Machine-learning estimates, not calculations

## CdTe, W on the Cd site paired with a Cd vacancy, q = -1, zinc-blende
surrogate HSE06 results
migration barrier: 1.72 eV

## wurtzite AlN (P63mc), arsenic replacing an aluminum atom paired with zirconium in place of one aluminum atom
estimated HSE06 results
binding energy (positive if they attract) (As_Al(-1) + Zr_Al(0) → As_Al–Zr_Al(-1)): 1.65 eV

## 3C-SiC, vacancy-mediated vanadium diffusion on the C sublattice, +1 charge state
ML-estimated DFT-r2SCAN results
migration barrier: 5.45 eV

## diamond cubic Si (Fd-3m), indium at a silicon site next to a chlorine interstitial
ML-estimated HSE06 results
binding energy for E_F pinned at the conduction band's bottom: 0.66 eV

## monoclinic HfO2 (P21/c), first-neighbour pair formed by one Sc atom in place of a host Hf atom and one Se atom in place of a host O atom
ML-estimated HSE06 results
remark: shallow levels aren't counted
(+5/+3) level measured from the valence band maximum: 0.99 eV

## BN, K interstitial carrying total charge +1, hexagonal
surrogate r2SCAN results
long-range migration barrier: 0.31 eV

## rhombohedral LaAlO3, Ba_La-K_Al pair
ML-predicted HSE06 results
neutral binding energy: 0.68 eV

## hexagonal gallium mononitride, vanadium interstitial adjacent to a manganese dopant on a gallium site
estimated hybrid DFT (HSE06) results
pair binding energy (EF at the VBM, isolated defects minus complex): -0.66 eV

## crystalline InGaZnO4, with Ga and Zn ordered in rows, He_i, q = +2
ML-estimated HSE06 results
rate-limiting migration barrier: 1.27 eV

## α-SnO (P4/nmm), substitutional yttrium on the tin sublattice next to an extra, interstitial nitrogen atom
estimated HSE06 results
binding energy (Fermi level at the conduction band's bottom): 0.81 eV

## diamond, interstitial Mn adjacent to an empty C lattice site
surrogate HSE06 results
pair binding energy for a Fermi level at mid-gap: 7.51 eV

## corundum (Al2O3), Ca on Al's site next to interstitial Ni
surrogate HSE06 results
binding energy with pair and constituents neutral: 4.15 eV

## rutile TiO2, F_O substitutional defect immediately neighbouring As on the O sublattice
ML-HSE06 results
remark: shallow levels aren't counted
(+8/+6) level measured from the valence band maximum: 0.89 eV

## quartz-type GeO2, Be on Ge's site next to C on O's site
ML-HSE06 results
binding energy (positive if they attract) (Be_Ge(0) + C_O(0) → Be_Ge–C_O(0)): 4.08 eV

## hafnon, HfSiO4, Ga on Si's site next to Ta on Si's site
ML-estimated HSE06 results
neutral complex dissociation energy: 5.21 eV

## tetragonal SrTiO3 (I4/mcm), single Mg atom replacing Ti and Mo at a site normally held by Ti on neighbouring sites
ML-predicted HSE06 results
binding energy (positive if they attract) (Fermi level at the host's own trapped hole's level): 0.07 eV

## bulk 2H-MoS2, tin replacing a molybdenum atom paired with a vacancy on the sulfur site
ML-estimated HSE06 results
association energy for Sn_Mo(0) + v_S(0) → Sn_Mo–v_S(0): 0.76 eV

## monoclinic ZrO2 (P21/c), Cd occupying one Zr site next to one F atom in an interstitial position
ML-estimated HSE06 results
binding energy (positive if they attract) (Fermi level at the conduction band's bottom): -0.06 eV

## hexagonal La2O3, Cl_O-Zr_La complex
ML-HSE06 results
remark: shallow levels aren't counted
thermodynamic charge transition level (0/-1) from the valence band: 5.01 eV

## 2H-WSe2 (P63/mmc), Cl on Se's site next to I on Se's site
ML-predicted HSE06 results
binding energy for Cl_Se(0) + I_Se(+1) → Cl_Se–I_Se(+1): 0.07 eV

## sinoite (Si2N2O), F at a site normally held by N in the first coordination shell of the S_O substitutional defect
surrogate HSE06 results
remark: shallow levels aren't counted
+2/0 thermodynamic level (from VBM): 2.74 eV

## zinc-blende ZnSe, Na on Zn's site next to interstitial Li
ML-predicted HSE06 results
binding energy for E_F pinned at the conduction band's bottom: 0.58 eV

## wurtzite ZnO, Y_Zn-Ni_i pair
surrogate HSE06 results
remark: shallow levels aren't counted
energy of the +2/+1 transition above the valence band top: 1.67 eV

## beta-Ga2O3 (C2/m), iron on the gallium site beside iron at a gallium site
ML-predicted HSE06 results
remark: shallow levels aren't counted
transition level above valence band (+1/0): 0.67 eV

## In0.5Ga0.5As, with In and Ga in alternate (001) planes (the real alloy is mostly random), Si_In substitutional defect with F at a site normally held by As as its nearest neighbour
surrogate HSE06 results
stabilization energy of the pair in F_As(0) + Si_In(+1) + 2 e⁻ → F_As–Si_In(-1): 0.71 eV

## HfZrO4 (Pc), In on Hf's site next to Zn on Hf's site, an ordered alloy
surrogate HSE06 results
complex binding energy for total charge 0: 0.8 eV

## zinc-blende InP, Cr at an interstitial site and Hf at a site normally held by In side by side
ML-HSE06 results
E_B (neutral): 0.21 eV

## beta-Si3N4, Al-on-Si substitution as a nearest neighbour of the Zr-on-Si substitution
surrogate HSE06 results
remark: shallow levels aren't counted
thermodynamic 0/-1 level above the valence band: 0.69 eV

## germanium, silver atom occupying a germanium site paired with a P_Ge substitution
ML-predicted HSE06 results
binding energy (Fermi level at mid-gap): 0.91 eV

## α-quartz SiO2, C_O-Sc_Si pair
estimated HSE06 results
energy released by the reaction C_O(-1) + Sc_Si(-1) → C_O–Sc_Si(-2): -0.86 eV